Estimates, from a fitted model

# ML-estimated compression modulus [GPa]; ML-estimated formation enthalpy [eV/atom]; ML-estimated thermal conductivity [W/(cm K)]; ML-estimated Debye temperature [K]
TiNi$_{2}$ is 180 -0.37 0.145 440
TiRuO$_{4}$ is 230 -2.19 0.073 597
AgPPt is 140 -0.32 0.078 210
Au$_{0.2}$Pd$_{0.8}$Te$_{2}$ is 63 -0.26 0.130 205
TiCoNi is 180 -0.37 0.128 415
Rb$_{4}$Ge$_{24}$ is 53 -0.08 0.073 258
Fe$_{2.67}$Si$_{0.33}$O$_{4}$ is 180 -1.85 0.0471 530
YHfFeO₅ is 160 -3.15 0.0436 478